Learned estimates of DFT results for known or invented materials:

| Crystal | Symmetry | Theory | Reflectivity at the dip [%] |
|---|---|---|---|
| Y16Hf8Al7Pd4Rh28Pb | I4/mmm | ML-DFT-r2SCAN | 39 |